LaFe2O6(IO3) (Pbcm), oxygen vacancy (V_O) | ML-r²SCAN with HSE06 band edges (remark: further charges may be stable) | (0/1−) defect level above the top of the valence band: 2.16 eV